Formula, Theory, Valence-band separation Ev1 − Ev2 [eV]
ullmannite-type BiIrS, ML-r²SCAN+rVV10, 0.184